Machine-learning estimates, not calculations

compound & space group & system & method & result \\
\hline
gallium nitride & - & silver–carbon complex (Ag$_\text{Ga}$–C$_\text{N}$) & ML-HSE06 & binding energy (positive if they attract) (Ag_Ga(+1) + C_N(+1) + h⁺ → Ag_Ga–C_N(+3)) 3.97 eV \\
α-alumina & R$\bar{3}$c & fluorine–nickel complex (F$_\text{O}$–Ni$_\text{i}$) & estimated HSE06 & binding energy (positive if they attract) (between neutral defects) 1.45 eV \\
2H-MoS2 & P63/mmc & Nb on Mo's site next to Re on Mo's site & surrogate HSE06 & binding energy (positive if they attract) (Fermi level at the conduction band's bottom) -0.07 eV \\
4H-silicon carbide & - & zinc–chlorine complex (Zn$_\text{Si}$–Cl$_\text{i}$) & ML-estimated HSE06 & binding energy (positive if they attract) (between neutral defects) 4.1 eV \\
zinc telluride & - & calcium–phosphorus complex (Ca$_\text{Zn}$–P$_\text{Te}$) & ML-estimated HSE06 & binding energy (positive if they attract) (Fermi level at the conduction band's bottom) 0.25 eV \\
tetragonal SrTiO3 & I4/mcm & C on Sr's site next to interstitial F & ML-HSE06 & binding energy (positive if they attract) (C_Sr(+2) + F_i(-1) → C_Sr–F_i(+1)) 0.83 eV \\
germanium & - & phosphorus–cobalt complex (P$_\text{Ge}$–Co$_\text{i}$) & ML-HSE06 & binding energy (positive if they attract) (P_Ge(+1) + Co_i(+1) → P_Ge–Co_i(+2)) -0.37 eV \\
alpha-quartz silica & - & pair made of a lutetium dopant on a silicon site and an interstitial vanadium atom & estimated HSE06 & binding energy (positive if they attract) (Fermi level at mid-gap) 2.13 eV \\
zinc-blende InP & F-43m & Se on P's site next to W on In's site & ML-estimated HSE06 & binding energy (positive if they attract) (Se_P(+1) + W_In(+2) → Se_P–W_In(+3)) -0.75 eV \\
zinc-blende ZnS & F-43m & Ag on Zn's site next to Na on Zn's site & ML-HSE06 & binding energy (positive if they attract) (between neutral defects) 0.55 eV \\
ordered Hf$_{0.5}$Zr$_{0.5}$O$_2$ & Pc & carbon–beryllium complex (C$_\text{Hf}$–Be$_\text{i}$), an ordered alloy & estimated HSE06 & binding energy (positive if they attract) (C_Hf(-3) + Be_i(0) → C_Hf–Be_i(-3)) 3.35 eV \\
beta-Si3N4 & P63/m & Mg on Si's site next to interstitial Cr & ML-HSE06 & binding energy (positive if they attract) (Mg_Si(-1) + Cr_i(+1) → Mg_Si–Cr_i(0)) 3.12 eV \\